Estimated by a model fitted to DFT

Calculations on NiF2(100) (P42/mnm) on a CaS(100) (Fm-3m) substrate with estimated r2SCAN+rVV10 yield an ideal work of separation (W_sep) of 0.52 J/m2. With estimated r2SCAN+rVV10, we obtain for HfRu(100) (Pm-3m) on a CaZnF4(001) (I41/a) substrate (remark: this method failed a lab check: work of separation) an ideal work of separation (W_sep) of 2.47 J/m2. Calculations on CuRhO2(10-14) (R-3m) on a Cu2ZnGeSe4(101) (I-42m) substrate with estimated r2SCAN+rVV10 yield an ideal work of separation (W_sep) of 1.08 J/m2. Calculations on F-43m YNiSb(110) on P21/m HfS3(001) with estimated r2SCAN+rVV10 yield an ideal work of separation (W_sep) of 1.16 J/m2. With estimated r2SCAN+rVV10, we obtain for HfH2(101) (I4/mmm) on a RbLuSe2(0001) (R-3m) substrate (remark: this method failed a lab check: work of separation) an ideal work of separation (W_sep) of 0.24 J/m2. Calculations on Ni2B(110) (I4/mcm) on a Be(0001) (P63/mmc) substrate with estimated r2SCAN+rVV10 yield an ideal work of separation (W_sep) of 4.43 J/m2. Calculations on YCu5(10-10) (P6/mmm) on a BiTaO4(100) (Pnna) substrate with estimated r2SCAN+rVV10 (remark: this method failed a lab check: work of separation) yield an ideal work of separation (W_sep) of 2.69 J/m2. Calculations on Zr5Al3C(0001) (P63/mcm) on an As2Te3(001) (C2/m) substrate with estimated r2SCAN+rVV10 (remark: this method failed a lab check: work of separation) yield an ideal work of separation (W_sep) of 2.88 J/m2. Calculations on Fm-3m ScS(100) on P-421m AgYTe2(100) with estimated r2SCAN+rVV10 (remark: this method failed a lab check: work of separation) yield an ideal work of separation (W_sep) of 0.4 J/m2. Calculations on Co2FeAl(111) (Fm-3m) on a Mo2C(010) (Pbcn) substrate with estimated r2SCAN+rVV10 yield an ideal work of separation (W_sep) of 5.15 J/m2. With estimated r2SCAN+rVV10, we obtain for Lu(10-11) (P63/mmc) on a RbCaF3(110) (Pm-3m) substrate (remark: this method failed a lab check: work of separation) an ideal work of separation (W_sep) of 1.28 J/m2. With estimated r2SCAN+rVV10, we obtain for Cu6Sn5(100) (C2/c) on a KTaO3(110) (Pm-3m) substrate (remark: this method failed a lab check: work of separation) an ideal work of separation (W_sep) of 0.81 J/m2. Calculations on FeAs2(010) (Pnnm) on a BiNbO4(010) (Pnna) substrate with estimated r2SCAN+rVV10 yield an ideal work of separation (W_sep) of 0.28 J/m2. With estimated r2SCAN+rVV10, we obtain for Ir2P(100) (Fm-3m) on a MgCu2(100) (Fd-3m) substrate an ideal work of separation (W_sep) of 3.73 J/m2. With estimated r2SCAN+rVV10, we obtain for YSi2(101) (I41/amd) on an As2Te3(001) (C2/m) substrate (remark: this method failed a lab check: work of separation) an ideal work of separation (W_sep) of 1.33 J/m2. Calculations on CaZn2P2(10-11) (P-3m1) on a NaNO3(11-20) (R-3c) substrate with estimated r2SCAN+rVV10 yield an ideal work of separation (W_sep) of 0.64 J/m2.